Estimates, from a fitted model

For each compound: ML-estimated band gap [eV]; ML-estimated formation enthalpy [eV atom⁻¹]
Ce3Si2S3.2Se4.8I: 2.28, -1.6
potassium lead iodide (K4PbI6): 3.23, -1.3
LiSb3PbSe6: 0.86, -0.43
MoWSe3.4S0.6: 1.67, -0.74
AsMgOY: 2.07, -2.3
sodium magnesium phosphide (NaMgP): 1.88, -0.77
Te0.85V0.15O2: 2.52, -1.3
rubidium platinum palladium selenide (Rb2PtPd3Se6): 1.19, -0.64